Estimates for ideal, clean interfaces

At the ML-predicted r2SCAN+rVV10 level, Sr$_{3}$P$_{2}$O$_{8}$(0001)/AgInTe$_{2}$(001) shows a work of separation of 0.3 J/m².